Estimated by a model fitted to DFT

{"compound": "Im-3m W(110) deposited on Fm-3m LiI(111)", "method": "estimated r2SCAN+rVV10", "remark": "this method failed a lab check: work of separation", "work of interfacial separation [J/m²]": 0.51}
{"compound": "Cmcm NbB(001) deposited on P4_2/mnm Ti2N(110)", "method": "estimated r2SCAN+rVV10", "work of interfacial separation [J/m²]": 4.5}
{"compound": "Pm-3m MgPd(100) deposited on Fd-3m LuIr2(100)", "method": "estimated r2SCAN+rVV10", "work of interfacial separation [J/m²]": 3.29}
{"compound": "Pm-3m SrZrO3(100) deposited on Pnma SrSnO3(010)", "method": "estimated r2SCAN+rVV10", "work of interfacial separation [J/m²]": 3.13}
{"compound": "Cmmm Nb5B6(010) deposited on I4/mmm TaNi2(110)", "method": "estimated r2SCAN+rVV10", "work of interfacial separation [J/m²]": 4.61}
{"compound": "Fm-3m Ni(111) on Fm-3m Co(110)", "method": "estimated r2SCAN+rVV10", "work of interfacial separation [J/m²]": 3.88}
{"compound": "Pm-3m RbAu(110) deposited on F-43m InP(100)", "method": "estimated r2SCAN+rVV10", "work of interfacial separation [J/m²]": 1.3}
{"compound": "Fm-3m Pt(100) deposited on Fd-3m Ge(111)", "method": "estimated r2SCAN+rVV10", "remark": "this method failed a lab check: work of separation", "work of interfacial separation [J/m²]": 3.45}
{"compound": "P6/mmm TiB2(10-11) deposited on P6_3/mmc Pt2B(0001)", "method": "estimated r2SCAN+rVV10", "work of interfacial separation [J/m²]": 3.85}
{"compound": "Fm-3m Ca(111) deposited on P-62m CaAgP(0001)", "method": "estimated r2SCAN+rVV10", "remark": "this method failed a lab check: work of separation", "work of interfacial separation [J/m²]": 1}
{"compound": "Im-3m Nb(100) deposited on P6_3/mmc Tb(10-11)", "method": "estimated r2SCAN+rVV10", "work of interfacial separation [J/m²]": 2.91}
{"compound": "I41md NbP(101) on Pm-3m FeCo(110)", "method": "estimated r2SCAN+rVV10", "work of interfacial separation [J/m²]": 3.94}
{"compound": "Fm-3m K2O(111) deposited on F-43m GaSb(111)A", "method": "estimated r2SCAN+rVV10", "work of interfacial separation [J/m²]": 1.03}
{"compound": "Ta-terminated TaB2(0001) with an Ag(001) overlayer", "method": "estimated r2SCAN+rVV10", "remark": "this method has passed no lab check, and failed one on pairs that react", "work of separation (WoS) [J/m²]": 3.21}
{"compound": "Fd-3m ScNi2(110) deposited on Fm-3m Co2MnSi(110)", "method": "estimated r2SCAN+rVV10", "work of interfacial separation [J/m²]": 4.06}
{"compound": "I4/mcm V5Si3(100) on Fm-3m LuN(100)", "method": "estimated r2SCAN+rVV10", "remark": "this method failed a lab check: work of separation", "work of interfacial separation [J/m²]": 3.94}
{"compound": "P6_222 NbSi2(10-11) deposited on Pna2_1 BeSiN2(010)", "method": "estimated r2SCAN+rVV10", "remark": "this method failed a lab check: work of separation", "work of interfacial separation [J/m²]": 2.17}
{"compound": "Pmn2_1 WTe2(001) deposited on P-3m1 Ni2In3(01-11)", "method": "estimated r2SCAN+rVV10", "work of interfacial separation [J/m²]": 0.73}
{"compound": "Fm-3m KBr(100) deposited on Fm-3m CaF2(110)", "method": "estimated r2SCAN+rVV10", "work of interfacial separation [J/m²]": 0.29}
{"compound": "diamond-structured C(111) with a La(001) overlayer", "method": "estimated r2SCAN+rVV10", "remark": "this method failed its lab check", "work of separation (WoS) [J/m²]": 1.73}
{"compound": "P63/mmc V2AlC(0001) on P63/mmc CuS(0001)", "method": "estimated r2SCAN+rVV10", "work of interfacial separation [J/m²]": 4.73}
{"compound": "P4/mmm TiAl(110) deposited on Pmmn Ag3Sn(100)", "method": "estimated r2SCAN+rVV10", "work of interfacial separation [J/m²]": 2.35}
{"compound": "R-3m Ba3P2O8(0001) on R-3m Sb2Te3(0001)", "method": "estimated r2SCAN+rVV10", "work of interfacial separation [J/m²]": 0.25}
{"compound": "Pm-3m ScAl3(111) deposited on P4/nmm PrOI(001)", "method": "estimated r2SCAN+rVV10", "remark": "this method failed a lab check: work of separation", "work of interfacial separation [J/m²]": 0.27}
{"compound": "P-3m1 SrMg2N2(0001) on R-3 BiI3(0001)", "method": "estimated r2SCAN+rVV10", "work of interfacial separation [J/m²]": 0.34}
{"compound": "P6_3/mmc Zr3Al3C5(0001) deposited on Fm-3m Au(111)", "method": "estimated r2SCAN+rVV10", "work of interfacial separation [J/m²]": 2.95}
{"compound": "Cmcm TaB(010) deposited on Fm-3m TbN(100)", "method": "estimated r2SCAN+rVV10", "remark": "this method failed a lab check: work of separation", "work of interfacial separation [J/m²]": 2.95}
{"compound": "V(110) on Mo-ended SrMoO3(001) (cubic perovskite structure)", "method": "estimated r2SCAN+rVV10", "remark": "this method has passed no lab check, and failed one on pairs that react", "work of separation (WoS) [J/m²]": 3.87}
{"compound": "F-43m AlP(110) deposited on R-3 MgPdF6(01-12)", "method": "estimated r2SCAN+rVV10", "work of interfacial separation [J/m²]": 3.23}
{"compound": "Fm-3m SrCl2(110) on P21/c TaON(100)", "method": "estimated r2SCAN+rVV10", "work of interfacial separation [J/m²]": 0.92}
{"compound": "P2_13 PdGa(100) deposited on C2/m TaAs2(20-1)", "method": "estimated r2SCAN+rVV10", "work of interfacial separation [J/m²]": 1.84}
{"compound": "F-43m CdSe(111)A deposited on P6_3/mmc Na3P(10-10)", "method": "estimated r2SCAN+rVV10", "work of interfacial separation [J/m²]": 0.76}